Rough figures, taken from calculations and perturbed at random.

In the case of the La_{Zr}-Sr_{Hf} associate in monoclinic ordered Hf₀.₅Zr₀.₅O₂ (Pc, chemically ordered alloy) (remark: the host may rearrange around La_Zr–Sr_Hf(+1); the host may rearrange around Sr_Hf(+1)), the pair binding energy for (La_{Zr}–Sr_{Hf})¹⁺ from La_{Zr}⁰ + Sr_{Hf}¹⁺ (energy cost of separating the pair) from approximate DFT (r2SCAN) is 0.6 eV.
For reference, the approximate DFT (r2SCAN) substitutional dopant energy in the sixth silicon atomic layer from the interface, referenced to the primary interface site for N incorporated on Ge or Si sites at the boundary between the Si₀.₅Ge₀.₅ layer and the underlying Si(001) (sheet concentration of 1.69×10¹⁴ atoms/cm²) (remark: another sort of site lies lower; the alloy is an ordered stand-in) is about 0.2 eV.
Approximate DFT (r2SCAN) | the v_{Sn}-v_{Sn} associate in α-tin monoxide (P4/nmm) (remark: the host may rearrange around v_Sn–v_Sn(-2); v_Sn–v_Sn(-4) may not be converged) | transition level ε(2−/4−) measured from the VBM | 0.21 eV
With approximate hybrid DFT (HSE06), the pair binding energy for neutral defects (energy cost of separating the pair) for the Ga_{In}-Si_{In} associate in bixbyite indium oxide is 0.11 eV.
Using approximate hybrid DFT (HSE06), we find that the transition level ε(3+/1+) measured down from the CBM for the Te_{Si}-Clᵢ associate in c-silicon (remark: Te_Si–Cl_i(+3) is lower with its parts further apart; at or just beyond a band edge in HSE06) is 1.03 eV.
Checked the approximate hybrid DFT (HSE06) interfacial segregation energy relative to bulk Si₀.₅Ge₀.₅ for Sn in place of Ge or Si at the interface of Si0.5Ge0.5 on Si(001) (1.69×10¹⁴ per cm²) (remark: the alloy is an ordered stand-in) and got about 0.08 eV.
Note that the approximate DFT (r2SCAN) change in band lineup (In₀.₂₅Ga₀.₇₅N minus GaN) for aluminum substituted for gallium or indium at the interface between In₀.₂₅Ga₀.₇₅N and the GaN(0001) substrate (sheet concentration of 2.85×10¹⁴ atoms/cm²) is 0.04 eV.
With approximate r2SCAN+rVV10, the work of interfacial separation for MgCu₂(110) on top of Nb₂B₃(010) is about 3.33 J m-2.
Turning to I4/mcm TlSe(100) on R3m InSe(0001), the approximate r2SCAN+rVV10 with HSE06 band edges ΔE_v (TlSe relative to InSe) amounts to 0.78 eV.
Checked the approximate r2SCAN+rVV10 with HSE06 band edges ΔE_c (BiBrTe relative to MgAl₂Se₄) for BiBrTe/MgAl₂Se₄ bilayer and got -0.9 eV.
